Input parameters for Sn2SeS: ML-estimated ionization energy = 4.6 eV